We used a machine-learned model to estimate what the named method would give for every value below; these are not calculations or measurements. Some random noise has been added.

Method: ML-DFT-r2SCAN; property: relaxed interfacial work of separation; structure: the Pd(111)-on-Y2SiO5(001) interface carrying O at 7.3 atoms per nm² (remark: not checked against measurements); value: about 0.7 J/m2.
In this work, the bulk-to-interface segregation energy for the Rh2Si/SiGe(100) heterointerface hosting a substitutional Sn atom (remark: an idealized interface) at the ML-DFT-r2SCAN level is 0.0 eV.
We consider substitutional nitrogen neighboring copper at an interstitial site in Si-I, for which the ML-DFT-HSE06 binding energy of the complex (positive if bound) for neutral defects is 1.3 eV.
System: a substitutional Fe dopant adjacent to a substitutional Mn dopant in Ge; functional: ML-DFT-HSE06; pairing energy (neutral defects, positive means attraction): 1.5 eV.
ML-DFT-r2SCAN interface segregation energy for an interstitial Al atom located at the Ge(111)/W (bcc) boundary (remark: an idealized interface): -2.64 eV.
For interstitial Mo next to interstitial Pt in cubic BAs (F-43m), ML-DFT-HSE06 gives the pairing energy (positive if bound) for neutral pair from neutral constituents as 1.50 eV.
When a Ta–S defect pair (Ta_Si–S_Si) in zinc-blende SiGe (ordered alloy) is treated with ML-DFT-HSE06, the pair binding energy (neutral defects, energy cost of separating the pair) is 1.2 eV.
The overall binding energy for a vacant site bordered by two In and two Ga in substitutional positions in diamond-cubic Ge (remark: all defects neutral), according to ML-DFT-HSE06, is about 3.3 eV.
Method: ML-DFT-HSE06; property: binding energy (positive if they attract) (between neutral defects); structure: Bi on O's site next to Ta on Al's site in theta-Al2O3 (C2/m); value: about 2.8 eV.
For Y on Sn's site next to interstitial Ag in rutile SnO2 (P42/mnm), ML-DFT-HSE06 gives the complex binding energy for neutral defects (isolated defects minus complex) as 2.6 eV.
In the case of Ni(111) on tetragonal zirconia-type ZrO2(001) with 1.3e15 atoms/cm² of Ti where the two meet (remark: this method failed a lab check: a work of adhesion's change between two substrates), the interfacial work of separation (both surfaces relaxed, impurity retained by the one that binds it more strongly) from ML-r2SCAN+rVV10 is 2.8 J/m2.
ML-DFT-r2SCAN puts the dopant segregation energy for substitutional Ge on the Si site at the plane of contact between Y3Ge5 and Si(111) (remark: an idealized interface) at -0.5 eV.
For an overlayer of Au(111) on zinc blende-type SiC(110) with 12.8 atoms of N per square nanometre at the buried interface (remark: not checked against measurements), we find the ML-DFT-r2SCAN work of separation (relaxed, with the impurity staying on whichever surface gives the lower energy) to be 0.03 J/m2.
ML-DFT-r2SCAN puts the bulk-to-interface segregation energy for a-Y0.6B0.4O1.5 on Si(100) with the Ga_Si substitutional defect at the interface (remark: an idealized interface; a learned potential made the glass) at 0.3 eV.
The ML-r2SCAN+rVV10 result for the relaxed work of separation (impurity left on the energetically preferred surface) of Pt(111) deposited over H at a coverage of 0.67 ML on tetragonal zirconia-type ZrO2(001) (remark: this method failed a lab check: a work of adhesion's change between two substrates) is 0.6 J/m2.
